# Approximate values from a learned model for real and hypothetical materials (not simulated directly)

crystal, space group, system, method, remark, result
ZnFeHg2Po2, P-3m1, -, ML-r2SCAN+rVV10, -, rigidity modulus 8.6 GPa
amorphous (La2O3)0.82(Y2O3)0.18, -, -, ML-r2SCAN+rVV10, a learned potential made the glass, energy of formation -3.68 eV/atom
AuSn2TeS3, R-3m, -, ML-r2SCAN+rVV10, -, formation energy -0.28 eV/atom
amorphous Ge9S91, -, -, ML-HSE, a learned potential made the glass, predicted gap without tail states 3.27 eV
YRh, Pm-3m, "neutral Y vacancy (V_Y), under yttrium-rich conditions", ML-r²SCAN, -, formation energy E_f 3.40 eV
hexagonal Zr(10-11) deposited on β-Mo2N(101), -, -, ML-r2SCAN+rVV10, this method failed a lab check, separation work 5.08 J/m²
Cs3Y3USe8, R-3m, -, ML-r²SCAN, -, high-frequency dielectric constant ε_∞ (r2SCAN) 4.91
Ga6SiSn2S3, Cm, -, ML-r²SCAN, -, rigidity modulus 30.9 GPa